| Formula | Theory | Remark | Result |
|---|---|---|---|
| Ba0.5Sr0.5Hf0.5Sn0.5O3/LaScO3 on BaSnO3(001) | an ML model of a dielectric-dependent hybrid+SOC | this method failed a lab check | conduction band lineup (LaScO$_3$ measured from Ba$_{0.5}$Sr$_{0.5}$Hf$_{0.5}$Sn$_{0.5}$O$_3$) -0.02 eV |
| β-Al$_{0.25}$In$_{0.25}$Ga$_{1.5}$O$_3$/β-(Al$_x$Ga$_{1-x}$)$_2$O$_3$ (x = 0.625) heterojunction, pseudomorphic on β-Al$_{1.25}$Ga$_{0.75}$O$_3$(001) | an ML model of a dielectric-dependent hybrid+SOC | this method failed a lab check | conduction band lineup (β-Al$_{1.25}$Ga$_{0.75}$O$_3$ measured from β-Al$_{0.25}$In$_{0.25}$Ga$_{1.5}$O$_3$) 1.29 eV |
| β-Al$_x$In$_{1-x}$GaO$_3$ (x = 0.75)/β-(Al$_x$Ga$_{1-x}$)$_2$O$_3$ (x = 0.25) heterojunction, pseudomorphic on β-AlIn$_{0.25}$Ga$_{0.75}$O$_3$(001) | an ML model of a dielectric-dependent hybrid+SOC | this method failed a lab check | conduction band lineup (β-Al$_{0.5}$Ga$_{1.5}$O$_3$ measured from β-Al$_{0.75}$In$_{0.25}$GaO$_3$) -0.03 eV |
| SrHfO$_3$/KNbO$_3$ heterojunction, pseudomorphic on KTaO$_3$(001) | an ML model of a dielectric-dependent hybrid+SOC | this method failed a lab check | conduction band lineup (KNbO$_3$ measured from SrHfO$_3$) -3.05 eV |